Surrogate-model predictions (not calculations):

Q: What does ML-r²SCAN give for the Mg-Cu-Bi compound MgCuBi [#216]?
A: The states at Fermi level is 0.153 per eV per atom.

Q: What does ML-r2SCAN with spin–orbit coupling give for Y2SnBr8 (yttrium tin bromide) [#12]?
A: The r2SCAN gap with the coupling is 2.76 eV.